Crystal  Space group  Functional  Remark  Result
CdCN₂(011̄2)/Si₃Ge(110) [diamond structure (100)] heterointerface  -  ML-r2SCAN+rVV10 with HSE06 band edges  -  valence band step from Si₃Ge to CdCN₂ -1.57 eV
amorphous Hf65Ta30Sc5 oxide  -  ML-r²SCAN  a learned potential made the glass  static relative permittivity ε_r 19.1
Mg2ZrCu  I4/mmm  ML-r²SCAN  -  bare plasma frequency ω_pl 3.68 eV
Al(111)/Ca₂Pt₃O₈(0001) interface  -  ML-r2SCAN+rVV10 with HSE06 band edges  this method failed a lab check  n-type Schottky barrier 1.22 eV